compound	method	remark	Schottky barrier to the conduction band [eV]
TaNi3 on BAs(001)	ML-r2SCAN with HSE06 band edges	this method failed a lab check	1.38
V3Ge–GaN(0001) interface	ML-r2SCAN with HSE06 band edges	this method failed a lab check	0.50
Zr2Pd–ZnO(10-10) interface	ML-r2SCAN with HSE06 band edges	this method failed a lab check	-0.25
VNi2–CdSe(000-1) interface	ML-r2SCAN with HSE06 band edges	this method failed a lab check	0.23
AuCu3–4H-SiC(000-1) interface	ML-r2SCAN with HSE06 band edges	this method failed a lab check	1.39
Fe2P–Si(001) interface	ML-r2SCAN with HSE06 band edges	this method failed a lab check	0.49
LaSi–6H-SiC(0001) interface	ML-r2SCAN with HSE06 band edges	this method failed a lab check	0.75
Nb3Te on 3C-SiC(001)	ML-r2SCAN with HSE06 band edges	this method failed a lab check	0.39
YRh5–SiGe(110) interface	ML-r2SCAN with HSE06 band edges	this method failed a lab check	0.75
AuSb2–AlP(001) interface	ML-r2SCAN with HSE06 band edges	this method failed a lab check	0.82
TiSe–ZnTe(001) interface	ML-r2SCAN with HSE06 band edges	this method failed a lab check	1.40
Ti4P3–ZnSe(110) interface	ML-r2SCAN with HSE06 band edges	this method failed a lab check	0.73